Estimated by a model fitted to DFT

When migration of the Ru interstitial in N2 O1 Si2 (Cmc2₁, orthorhombic) (orthorhombic, singly positive) is calculated with surrogate r²SCAN, the migration barrier is 0.62 eV.
We ran ML-estimated r²SCAN on migration of the W interstitial in Ga2 O3 (C2/m, monoclinic) (β-phase, doubly positive) and found that its migration barrier is 1.19 eV.
We ran estimated r²SCAN on O-vacancy-assisted migration of O-site As in Al2 O3 (R-3c, rhombohedral) (corundum, singly positive) and found that its migration barrier is 2.9 eV.
When Si-vacancy-assisted migration of Si-site Zn in Si (Fd-3m, cubic) (diamond-cubic, doubly positive) is calculated with surrogate r²SCAN, the migration barrier is 1.21 eV.